Calculated results with some random noise added

With approximate HSE06, we obtain for a missing oxygen atom adjacent to a nitrogen-on-oxygen antisite in sinoite (Si2N2O) (remark: at or just beyond a band edge in HSE06) a (2-/3-) level relative to the valence band maximum of 6.58 eV. With approximate HSE06, we obtain for interstitial carbon adjacent to vanadium replacing silicon in 4H-SiC a (2+/+) level relative to the valence band maximum of 0.96 eV. Calculations on a missing silicon atom adjacent to a missing nitrogen atom in β-Si3N4 with approximate HSE06 yield a (-/3-) level relative to the valence band maximum of 2.77 eV. Calculations on fluorine at an interstitial site adjacent to titanium replacing zirconium in baddeleyite (ZrO2) with approximate HSE06 (remark: Ti_Zr–F_i can rearrange into a lower defect) yield a (-/2-) level relative to the valence band maximum of 3.64 eV.